Estimated by a model fitted to DFT

1. GaN in P63mc, interstitial O [+2], wurtzite: ML-estimated r2SCAN long-range migration barrier 1.86 eV
2. TiO2 in P42/mnm, Sb migration by the interstitial mechanism, rutile, charge +3: ML-HSE06 long-range migration barrier 1.48 eV
3. AlAs, Te(i)(0), zinc-blende: ML-r2SCAN rate-limiting migration barrier 1.14 eV
4. TaN in P-6m2, Ru_N + V_N complex, WC-type: estimated r2SCAN migration barrier 4.58 eV
5. Y3Al5O12 in Ia-3d, mobile interstitial B with charge -1, garnet: ML-HSE06 activation energy for migration 1.38 eV
6. α-Al2O3, Fe_Al bound to a nearest-neighbour Al vacancy in charge state +2: ML-predicted HSE06 migration enthalpy 3.1 eV
7. ZrO2 in P42/nmc, mobile interstitial Si carrying total charge -2, tetragonal: ML-predicted HSE06 migration barrier 1.22 eV
8. fluorite CaF2, N_F bound to a nearest-neighbour F vacancy in charge state -1: surrogate HSE06 rate-limiting migration barrier 1.45 eV